Estimated by a model fitted to DFT

{"formula": "Nb2Se(100) deposited on Fe(110)", "xc": "ML-r²SCAN+rVV10", "work of separation [J/m^2]": 3}
{"formula": "Gd3NbO7(111) deposited on CuAlS2(101)", "xc": "ML-r²SCAN+rVV10", "work of separation [J/m^2]": 1.4}
{"formula": "Al(110) deposited on SrCaSn(001)", "xc": "ML-r²SCAN+rVV10", "remark": "this method failed a lab check: work of separation", "work of separation [J/m^2]": 1.2}
{"formula": "Th(111) deposited on ThO2(111)", "xc": "ML-r²SCAN+rVV10", "remark": "this method failed a lab check: work of separation", "work of separation [J/m^2]": 1.2}